Estimates for ideal, clean interfaces

## tetragonal BaMoO4(101) grown on cubic BaZrO3(110)
ML-predicted r²SCAN+rVV10 results
ideal work of separation (W_sep): 0.85 J/m2

## trigonal Ta2N(10-10) grown on orthorhombic HfSi2(001)
ML-predicted r²SCAN+rVV10 results
ideal work of separation (W_sep): 3.32 J/m2

## tetragonal TiGa3(101) grown on rhombohedral SbI3(0001)
ML-predicted r²SCAN+rVV10 results
remark: this method failed a lab check: work of separation
ideal work of separation (W_sep): 0.76 J/m2

## Pnma BaCu2Se2(100) on R-3m Ge4As2Te7(0001)
ML-predicted r²SCAN+rVV10 results
ideal work of separation (W_sep): 0.63 J/m2